Values estimated by a neural network for materials that may not exist (not first-principles results).

compound; space group; theory; remark; result
Ge3Mg2O8; P6_3mc, hexagonal; ML-DFT-r2SCAN; -; estimated energy gap 3.66 eV
amorphous Se61La39 oxide; -; ML-r2SCAN+rVV10; a learned potential made the glass; elastic modulus 45.5 GPa
trigonal Ag2F(01-11)/orthorhombic WTe2(001) interface; -; ML-r2SCAN+rVV10; this method failed a lab check; work of separation W_sep 0.62 J/m^2
BCsPd15S2; P1, triclinic; ML-DFT-HSE06; -; estimated energy gap 0.00 eV